ML estimates for known or invented materials (not simulated directly)

1. a-SiO2/a-HfO2 (oxide layer: 75% Ce + 25% Ho): ML-r2SCAN (remark: a learned potential made the glass; this method failed a lab check; the HfO2 is largely crystalline) threshold shift -0.448 V
2. amorphous SiO2/HfO2 with a dipole layer of Sm oxide: ML-r2SCAN (remark: a learned potential made the glass; this method failed a lab check; the HfO2 is largely crystalline) threshold shift -0.492 V
3. a-SiO2/a-HfO2 (oxide layer: 75% Be + 25% Sr): ML-r2SCAN (remark: a learned potential made the glass; this method failed a lab check; the HfO2 is largely crystalline) threshold shift -0.315 V
4. a-SiO2/a-HfO2 (oxide layer: 75% Zr + 25% Ag): ML-r2SCAN (remark: a learned potential made the glass; this method failed a lab check; the HfO2 is largely crystalline) threshold shift -0.425 V
5. a-SiO2/a-HfO2 (oxide layer: 50% Cs + 50% Tc): ML-r2SCAN (remark: a learned potential made the glass; this method failed a lab check; the HfO2 is largely crystalline) threshold shift -1.220 V
6. a-SiO2/a-HfO2 (oxide layer: 75% Ti + 25% C): ML-r2SCAN (remark: a learned potential made the glass; this method failed a lab check; the HfO2 is largely crystalline) threshold shift -0.165 V
7. a-SiO2/a-HfO2 (oxide layer: 75% Cs + 25% Sr): ML-r2SCAN (remark: a learned potential made the glass; this method failed a lab check; the HfO2 is largely crystalline) threshold shift -2.056 V
8. a-SiO2/a-HfO2 (oxide layer: 75% Pa + 25% Ga): ML-r2SCAN (remark: a learned potential made the glass; this method failed a lab check; the HfO2 is largely crystalline) threshold shift -0.133 V
9. a-SiO2/(Sm,Y)O_x/a-HfO2 (interlayer with Sm:Y = 50:50 and 3.6×10¹⁴ cations cm⁻²): ML-r2SCAN (remark: a learned potential made the glass; this method failed a lab check; the HfO2 is largely crystalline) threshold shift -0.453 V
10. stack with Po oxide between amorphous SiO2 and amorphous HfO2 at a coverage of 10.9×10¹⁴ cations/cm²: ML-r2SCAN (remark: a learned potential made the glass; this method failed a lab check; the HfO2 is largely crystalline) threshold shift -0.844 V
11. a-SiO2/a-HfO2 (oxide layer: 75% Ti + 25% P): ML-r2SCAN (remark: a learned potential made the glass; this method failed a lab check; the HfO2 is largely crystalline) threshold shift -0.207 V
12. a-SiO2/a-HfO2 (oxide layer: 50% Be + 50% Na): ML-r2SCAN (remark: a learned potential made the glass; this method failed a lab check; the HfO2 is largely crystalline) threshold shift -0.869 V
13. amorphous SiO2/HfO2 with an oxide layer of 50% Ce and 50% Ga: ML-r2SCAN (remark: a learned potential made the glass; this method failed a lab check; the HfO2 is largely crystalline) threshold shift -0.279 V
14. a-SiO2/a-HfO2 (oxide layer: 75% Ce + 25% V): ML-r2SCAN (remark: a learned potential made the glass; this method failed a lab check; the HfO2 is largely crystalline) threshold shift -0.469 V
15. a-SiO2/a-HfO2 (oxide layer: 50% Lu + 50% Y): ML-r2SCAN (remark: a learned potential made the glass; this method failed a lab check; the HfO2 is largely crystalline) threshold shift -0.312 V
16. amorphous SiO2/HfO2 with a dipole layer of Zr oxide: ML-r2SCAN (remark: a learned potential made the glass; this method failed a lab check; the HfO2 is largely crystalline) threshold shift -0.091 V
17. a-SiO2/a-HfO2 (oxide layer: 75% Gd + 25% Pm): ML-r2SCAN (remark: a learned potential made the glass; this method failed a lab check; the HfO2 is largely crystalline) threshold shift -0.477 V
18. a-SiO2/a-HfO2 (oxide layer: 75% Po + 25% Pb): ML-r2SCAN (remark: a learned potential made the glass; this method failed a lab check; the HfO2 is largely crystalline) threshold shift -0.854 V
19. amorphous SiO2/HfO2 with an oxide layer of 75% Po and 25% Nb: ML-r2SCAN (remark: a learned potential made the glass; this method failed a lab check; the HfO2 is largely crystalline) threshold shift -0.855 V
20. amorphous SiO2/HfO2 with an oxide layer of 50% Ce and 50% Nb: ML-r2SCAN (remark: a learned potential made the glass; this method failed a lab check; the HfO2 is largely crystalline) threshold shift -0.437 V
21. a-SiO2/a-HfO2 (oxide layer: 75% V + 25% Nd): ML-r2SCAN (remark: a learned potential made the glass; this method failed a lab check; the HfO2 is largely crystalline) threshold shift -0.287 V
22. a-SiO2/a-HfO2 (oxide layer: 50% Ca + 50% Zr): ML-r2SCAN (remark: a learned potential made the glass; this method failed a lab check; the HfO2 is largely crystalline) threshold shift -0.494 V
23. amorphous SiO2/HfO2 with an oxide layer of 75% Ce and 25% Ti: ML-r2SCAN (remark: a learned potential made the glass; this method failed a lab check; the HfO2 is largely crystalline) threshold shift -0.449 V
24. a-SiO2/a-HfO2 (oxide layer: 50% Sr + 50% Sn): ML-r2SCAN (remark: a learned potential made the glass; this method failed a lab check; the HfO2 is largely crystalline) threshold shift -0.636 V
25. a-SiO2/a-HfO2 (oxide layer: 75% V + 25% Yb): ML-r2SCAN (remark: a learned potential made the glass; this method failed a lab check; the HfO2 is largely crystalline) threshold shift -0.154 V
26. amorphous SiO2/HfO2 with an oxide layer of 75% Al and 25% Rb: ML-r2SCAN (remark: a learned potential made the glass; this method failed a lab check; the HfO2 is largely crystalline) threshold shift -0.569 V
27. a-SiO2/a-HfO2 (oxide layer: 50% Lu + 50% La): ML-r2SCAN (remark: a learned potential made the glass; this method failed a lab check; the HfO2 is largely crystalline) threshold shift -0.449 V
28. a-SiO2/a-HfO2 (oxide layer: 75% Ac + 25% Ga): ML-r2SCAN (remark: a learned potential made the glass; this method failed a lab check; the HfO2 is largely crystalline) threshold shift -0.498 V
29. a-SiO2/a-HfO2 (oxide layer: 75% Be + 25% Ho): ML-r2SCAN (remark: a learned potential made the glass; this method failed a lab check; the HfO2 is largely crystalline) threshold shift -0.066 V
30. a-SiO2/a-HfO2 (oxide layer: 75% Ba + 25% Gd): ML-r2SCAN (remark: a learned potential made the glass; this method failed a lab check; the HfO2 is largely crystalline) threshold shift -1.159 V
31. a-SiO2/a-HfO2 (oxide layer: 75% In + 25% Ga): ML-r2SCAN (remark: a learned potential made the glass; this method failed a lab check; the HfO2 is largely crystalline) threshold shift -0.109 V
32. a-SiO2/a-HfO2 (oxide layer: 75% U + 25% La): ML-r2SCAN (remark: a learned potential made the glass; this method failed a lab check; the HfO2 is largely crystalline) threshold shift -0.266 V